Neural-network predictions (not simulated directly)

Os(0001)–anti-CdI2-type Nb2C(01−11) interface | ML-r²SCAN+rVV10 (remark: this method failed a lab check) | work of separation W_sep 4.8 J/m^2
monoclinic Ca2Hg2Se3Te (C2) | ML-HSEsol (remark: without LO-TO splitting) | highest optical phonon frequency at Γ 236 1/cm
RhTi4S8 (C2/m), (20-1) surface | ML-RPBE | RPBE adsorption energy of H 0.2 eV
W(110) on PbWO4(001) (scheelite structure) | ML-r²SCAN+rVV10 with HSE06 band edges | Schottky barrier to the conduction band 1.5 eV
orthorhombic Bi2GeO5(100)/rhombohedral LaAlO3(0001) interface | ML-r²SCAN+rVV10 with HSE06 band edges | valence band offset (Bi2GeO5 relative to LaAlO3) 0.2 eV
glassy Si0.57La0.37Sc0.06O1.785 | an ML model of a learned potential | mass per unit volume 4.0 g cm⁻³
amorphous SiO2/HfO2 with a dipole layer of Zr oxide (3.6×10¹⁴ cations/cm²) | ML-DFT-r2SCAN (remark: a learned potential made the glass; this method failed a lab check; the HfO2 is largely crystalline) | Vth shift -0.09 V
monoclinic IrLa2O12Ta3 (P21/c) | ML-DFT-HSE06 | ΔHf -2.9 eV atom⁻¹
TcReO4 (Aem2), (010) surface | ML-DFT-r2SCAN | surface energy per unit area 1.6 J/m^2
glassy SiCaHfOxNy (Si:Ca:Hf = 60:20:20, O:N = 38:62) | ML-r²SCAN+rVV10 (remark: a learned potential made the glass) | density (d) 4.4 g cm⁻³
triclinic bismuth orthoniobate | ML-DFT-r2SCAN (remark: without LO-TO splitting) | highest optical phonon frequency at Γ 854 1/cm
I-42d CuGaSe2(101) on R-3m RbHoSe2(10-14) | ML-r²SCAN+rVV10 with HSE06 band edges (remark: 4f levels left out) | valence band offset (CuGaSe2 relative to RbHoSe2) 0.3 eV
Sn(100)–rock salt-type MgO(001) interface | ML-r²SCAN+rVV10 (remark: this method failed a lab check) | work of separation W_sep 0.4 J/m^2
RbYSe2 (R-3m), neutral Se vacancy, Se-rich | ML-DFT-r2SCAN | ΔEf 5.0 eV
cubic CoRuTa2 (Fm-3m), (110) face | ML-DFT-r2SCAN | electron work function 4.5 eV
MoTe2 monolayer contacted by Au(111) | ML-r²SCAN+rVV10 with HSE06 band edges (remark: this method failed a lab check) | Schottky barrier to the conduction band 0.6 eV
amorphous Ho2Ti2O7 gate dielectric on InAs | ML-r²SCAN with hybrid band edges (remark: a learned potential made the glass; this method failed a lab check; 4f levels left out) | electron injection barrier 2.6 eV
cubic Be9Cd6Se8Te12Zn5 (P-43m), paired Be-on-Zn and Zn-on-Be antisites, charge: 0 | ML-DFT-r2SCAN | close anti-site pair energy -0.1 eV
hexagonal NiO9Ra3Sb2 (P63/mmc) | ML-r²SCAN+U | effective mass of a hole (m*h) 4 m₀
tetragonal Ru3Si (P4/mmm) | ML-DFT-r2SCAN | free-carrier plasma frequency 6.2 eV
3C-Ag(111)/cubic MgSe2(100) contact | ML-r²SCAN+rVV10 with HSE06 band edges (remark: this method failed a lab check) | Schottky barrier to the conduction band 1.4 eV
Ac4Ge3 (I-43d), (110) surface | ML-DFT-r2SCAN | surface energy per unit area 0.9 J/m^2
Hg0.5Zn0.5Se/Al0.8125Ga0.1875Sb heterojunction on In0.4375Al0.5625As(001) | ML-HSE06 + SOC (remark: this method failed a lab check) | valence band offset (Hg0.5Zn0.5Se relative to Al0.8125Ga0.1875Sb) -1.0 eV
VB2 on AlN(000-1) | ML-r²SCAN with HSE06 band edges (remark: this method failed a lab check) | Schottky barrier to the conduction band 2.4 eV